A fitted model's guesses for known or invented materials:

We ran ML-r²SCAN on ScRuRhSi (space group F-43m, No. 216) and found that its transverse sound speed is 3.68 km/s.
When HfCo4Si2 (space group P42/mnm) is calculated with ML-r²SCAN, the transverse sound speed is 2.77 km/s.
We ran ML-r²SCAN on MgHfPt₄Zn₂ (space group Amm2, No. 38) and found that its transverse sound speed is 2.01 km/s.
When Sr₄AgZn₃ (space group Pmm2, No. 25) is calculated with ML-r²SCAN, the transverse sound speed is 1.56 km/s.